crystal & symmetry & system & method & remark & ionization energy [eV] \\
\hline
Ge2Bi2Te5 & P-3m1 & (0001) surface & ML-r2SCAN+rVV10 & - & 5.18 \\
Ag1 As2 Na5(111) surface & P-1, No. 2 & - & ML-r2SCAN+rVV10 & - & 2.79 \\
As2 H1 K1 O6(100) surface & P2_1/c, No. 14 & - & ML-r2SCAN+rVV10 & - & 6.64 \\
AlWN3 & C2/c & (110) surface & ML-r²SCAN & - & 6.37 \\
Li1 Na1 O2 Pb1(111) surface & P4/nmm, No. 129 & - & ML-r²SCAN & - & 3.92 \\
Al1 N1 O2 Zn2(11-20) surface & R3m, No. 160 & - & ML-r²SCAN & - & 5.69 \\
Se3Be2S5 & C2 & (30-1) surface & ML-r²SCAN & - & 5.63 \\
Au2 Ge1 Se4 Sr1(012) surface & I222, No. 23 & - & ML-r2SCAN+rVV10 & - & 5.70 \\
As1 Ca2 Cl1(001) surface & Pban, No. 50 & - & ML-r²SCAN & - & 3.56 \\
Na6Nb5SbF36 & P1 & (1-10) surface & ML-r²SCAN & - & 9.94 \\
S2 Sc1 Se1 Sm1(110) surface & Pna2_1, No. 33 & - & ML-r²SCAN & 4f levels left out & 6.03 \\
BiCu2AsS4 & P21/m & (001) surface & ML-r2SCAN+D4 & - & 4.93 \\
Ca1 O4 S1(011) surface & P2_1/c, No. 14 & - & ML-r²SCAN & - & 7.63 \\
La2 O7 Zr2(100) surface & Cmc2_1, No. 36 & - & ML-r²SCAN & - & 5.38 \\
N1 O6 P3(100) surface & Pa-3, No. 205 & - & ML-r²SCAN & - & 8.23 \\
At1 H3 Li2 Zn1(100) surface & I-42m, No. 121 & - & ML-r2SCAN+rVV10 & - & 5.80 \\
BiSb2Se5 & Pnnm & (120) surface & ML-r2SCAN+rVV10 & - & 5.30 \\
Bi3 I1 Ni1 O4 Se1(100) surface & P4/nmm, No. 129 & - & ML-r²SCAN & - & 5.00 \\
Ca1 Na2 O9 Se2(100) surface & Pmna, No. 53 & - & ML-r²SCAN & - & 7.13 \\
Ge1 K4 Se6 Sn1(01-1) surface & P1, No. 1 & - & ML-r2SCAN+rVV10 & - & 4.65 \\
NaInP & C2/m & (31-1) surface & ML-r²SCAN & - & 3.86 \\
KInTe2 & R-3m & (10-14) surface & ML-r²SCAN & - & 4.76 \\
C4 Cs2 N4 Ni1(312) surface & I4/mcm, No. 140 & - & ML-r²SCAN & - & 4.94 \\
H3 In2 O9 P3(12-30) surface & P6_3/m, No. 176 & - & ML-r2SCAN+U & - & 7.39 \\
Pb2 Sb2 Se3 Te2(0001) surface & P-3m1, No. 164 & - & ML-r2SCAN+rVV10 & - & 5.24 \\
Ge2 Mo2 O14 S3 Sm6(010) surface & P-1, No. 2 & - & ML-r²SCAN & 4f levels left out & 4.65 \\
Ca3TeSe4 & R-3m & (0001) surface & ML-r²SCAN & - & 5.60 \\
Li6 Nb2 O3 S3(10-14) surface & R-3m, No. 166 & - & ML-r²SCAN & - & 2.89 \\
ZnSeO3·H2O(011) surface & P2_1/c, No. 14 & - & ML-r²SCAN & - & 6.89 \\
Al5 Ba6 Bi5 Cr2 O30(010) surface & P1, No. 1 & - & ML-r2SCAN+rVV10 & - & 5.08 \\
Al3 N4 Sc1(010) surface & Cmmm, No. 65 & - & ML-r²SCAN & - & 4.15 \\
O6 Sb1 Tc1 Ti1(001) surface & P-1, No. 2 & - & ML-r²SCAN & - & 5.17 \\